compound; space group; system; functional; remark; result
orthorhombic Nb2PS10; No. 18; S-site F, at the allowed chemical potentials that minimize its formation energy; ML-r²SCAN+rVV10 with HSE06 band edges; further charges may be stable; formation energy with Fermi level in mid gap 1.26 eV
rhombohedral Ga7Se10; No. 155; Se-site As, at the allowed chemical potentials that minimize its formation energy; ML-r²SCAN+rVV10 with HSE06 band edges; further charges may be stable; formation energy with Fermi level in mid gap 0.58 eV
MgO; Fm-3m; Al on Mg's site, in the growth that favours it most; ML-r²SCAN with HSE06 band edges; further charges may be stable; formation energy with Fermi level in mid gap -0.67 eV
hexagonal CdS; No. 186; H interstitial, at the allowed chemical potentials that minimize its formation energy; ML-r²SCAN+rVV10 with HSE06 band edges; further charges may be stable; formation energy with Fermi level in mid gap 1.29 eV
Cs3Li3Zn3In2Se8; P-1; interstitial Cs, in the growth that favours it most; ML-r²SCAN with HSE06 band edges; further charges may be stable; formation energy with Fermi level in mid gap 2.06 eV
V3AsTe3; P63/m; Te on As's site, in the growth that favours it most; ML-r²SCAN with HSE06 band edges; further charges may be stable; formation energy with Fermi level in mid gap 0.32 eV
monoclinic Ba2GeO4; No. 14; O-site N, at the allowed chemical potentials that minimize its formation energy; ML-r²SCAN with HSE06 band edges; further charges may be stable; formation energy with Fermi level in mid gap 1.96 eV
Al2SiO5; Pnma; As on Si's site, in the growth that favours it most; ML-r²SCAN with HSE06 band edges; further charges may be stable; formation energy with Fermi level in mid gap 1.67 eV
tetragonal Cd3O5Si; No. 129; O-site Te, at the allowed chemical potentials that minimize its formation energy; ML-r²SCAN with HSE06 band edges; further charges may be stable; formation energy with Fermi level in mid gap 1.96 eV
cubic Al3LuP4; No. 215; P-on-Al antisite defect, at the allowed chemical potentials that minimize its formation energy; ML-r²SCAN with HSE06 band edges; further charges may be stable; formation energy with Fermi level in mid gap 1.60 eV
trigonal MoSSe; No. 164; S-site P; an ML model of the study of a defect (r²SCAN+rVV10, against HSE06's band edges); further charges may be stable; defect's formation energy in mid-gap, under the growth that favours it 0.56 eV
rhombohedral B2MgO6Ti; No. 148; vacancy on the O sublattice, at the allowed chemical potentials that minimize its formation energy; ML-r²SCAN with HSE06 band edges; further charges may be stable; formation energy with Fermi level in mid gap 0.60 eV
GaP; P63mc; interstitial P, in the growth that favours it most; ML-r²SCAN with HSE06 band edges; further charges may be stable; formation energy with Fermi level in mid gap 3.54 eV
rhombohedral Cd2Hg6O24Ti7Zr; No. 146; Ag interstitial; an ML model of the study of a defect (r²SCAN, against HSE06's band edges); further charges may be stable; defect's formation energy in mid-gap, under the growth that favours it 2.77 eV
tetragonal MgO4Sb2; No. 135; O-site Cl, at the allowed chemical potentials that minimize its formation energy; ML-r²SCAN with HSE06 band edges; further charges may be stable; formation energy with Fermi level in mid gap 0.95 eV
orthorhombic SiSr2; No. 62; Si-site Sn, at the allowed chemical potentials that minimize its formation energy; ML-r²SCAN with HSE06 band edges; further charges may be stable; formation energy with Fermi level in mid gap 0.08 eV
h-InO3Y; -; In-site Mg; an ML model of the study of a defect (r²SCAN, against HSE06's band edges); further charges may be stable; defect's formation energy in mid-gap, under the growth that favours it 0.78 eV
orthorhombic BeH7KOs; No. 20; K-site Sm, at the allowed chemical potentials that minimize its formation energy; ML-r²SCAN with HSE06 band edges; further charges may be stable; formation energy with Fermi level in mid gap 1.80 eV
triclinic Al11NSe15; No. 1; N-site S, at the allowed chemical potentials that minimize its formation energy; ML-r²SCAN with HSE06 band edges; further charges may be stable; formation energy with Fermi level in mid gap 0.50 eV
tetragonal Ba4Ga2Se5Te2; No. 127; Te-on-Se antisite defect, at the allowed chemical potentials that minimize its formation energy; ML-r²SCAN+rVV10 with HSE06 band edges; further charges may be stable; formation energy with Fermi level in mid gap 0.16 eV
Ba(OH)Cl; C2/m; O vacancy, in the growth that favours it most; ML-r²SCAN+rVV10 with HSE06 band edges; further charges may be stable; formation energy with Fermi level in mid gap 1.50 eV
cubic Dy3Ga5O12; No. 230; Dy-site Zr, at the allowed chemical potentials that minimize its formation energy; ML-r²SCAN with HSE06 band edges; further charges may be stable; formation energy with Fermi level in mid gap -0.53 eV
monoclinic Al2Ba2CaP4; No. 12; vacancy on the Ca sublattice, at the allowed chemical potentials that minimize its formation energy; ML-r²SCAN+rVV10 with HSE06 band edges; further charges may be stable; formation energy with Fermi level in mid gap 2.52 eV
cubic As4GaIn3; No. 215; As-site Al, at the allowed chemical potentials that minimize its formation energy; ML-r²SCAN+rVV10 with HSE06 band edges; further charges may be stable; formation energy with Fermi level in mid gap 2.19 eV